Machine-learning estimates, not calculations

Within surrogate r²SCAN+rVV10, P6/mmm YSi2(10-11) on Pm-3m Sr3SnO(100) is found to have a W_sep of 1.29 J m⁻².
the MgB4 (001)/CaAl4O7 (100) interface was studied in surrogate r²SCAN+rVV10, where its W_sep equals 1.31 J m⁻².
Pm-3m ZrIr3(110) on P4/mmm CuAu(101) was studied in surrogate r²SCAN+rVV10, where its W_sep equals 3.46 J m⁻².
Within surrogate r²SCAN+rVV10, P63/mcm Zr5Al3C(10-10) on Fm-3m Na2Se(110) (remark: this method failed a lab check: work of separation) is found to have a W_sep of 1.05 J m⁻².